Sr2VBiO6 (space group P1), (1-10) surface, from the bulk band edges by ML-HSE06 hybrid DFT → VBM depth below vacuum 5.72 eV